Machine-learning estimates, not calculations

estimated HSE06 gives Se in place of one P atom next to a Cu atom at an interstitial site in zinc-blende InP (remark: shallow levels aren't counted) a thermodynamic charge transition level (+2/0) from the valence band of 1.35 eV.
ML-HSE06 gives the Li_i defect and a single P atom replacing In side by side in CuAu-I ordered InGaAs2 (an ordered alloy) a binding energy associated with P_In(+2) + Li_i(+1) → P_In–Li_i(+3) of -0.57 eV.